Surrogate-model predictions

Task: estimate the surrogate HSE06 result for the Fe_Al-Y_Al pair in alpha-Al2O3 (R-3c).
Answer: reaction energy gain for Fe_Al(-2) + Y_Al(0) → Fe_Al–Y_Al(-2) 0.42 eV

Q: What does estimated HSE06 give for a single Y atom replacing Zn and the Si-on-O substitution side by side in InGaZnO4 (P2/m) (an ordered alloy)?
A: The binding energy (Fermi level at the valence band's top) is -3.22 eV.

Task: estimate the ML-estimated HSE06 result for a single S atom replacing Te in the first coordination shell of interstitial Cu in zinc-blende ZnTe.
Answer: binding energy (positive if they attract) (S_Te(0) + Cu_i(-1) → S_Te–Cu_i(-1)) 0.34 eV

Q: What does ML-estimated HSE06 give for migration of interstitial I in HfO2 (P21/c) (monoclinic, charge -1)?
A: The migration barrier is 1.68 eV.

Q: What does ML-predicted HSE06 give for Ti migration by the interstitial mechanism in SiC (F-43m) (3C, charge 0)?
A: The migration barrier is 2.12 eV.

Task: estimate the ML-HSE06 result for a nearest-neighbor pair of a nickel interstitial and an yttrium atom occupying a gallium site in hexagonal GaN.
Answer: pair binding energy at total charge +1 0.2 eV

Task: estimate the surrogate HSE06 result for a complex of substitutional Ge on the Mo site and Re on the Mo sublattice at nearest-neighbour separation in 2H-MoS2 (remark: shallow levels aren't counted).
Answer: ε(0/-1) referenced to the valence band edge 0.34 eV

Q: What does estimated HSE06 give for the nearest-neighbour configuration of the Y-on-Hf substitution and one O atom in an interstitial position in Hf0.5Zr0.5O2 in hafnia's polar orthorhombic form, with Hf and Zr in alternate (001) planes?
A: The binding energy, neutral complex from neutral partners is 0.72 eV.